Machine-learning estimates, not calculations

Compound, Method, Work of separation [J/m²]
orthorhombic dicobalt silicide (100)/413 MAX phase AlTi4N3(0001) interface, ML-r2SCAN+rVV10, 5.39
cubic zirconium nitride (100)/L10 NbIr(101) interface, ML-r2SCAN+rVV10, 2.88